Quick answer: Ni$_{3}$(SeS$_{3}$)$_{3}$H$_{2}$S has a room-temperature ML-estimated high-frequency permittivity of 11.

Under ambient conditions, orthorhombic ordered RbTe$_{0.5}$Se$_{1.5}$ (Pnma) has an ML-estimated bandgap of 1.41 electron volts.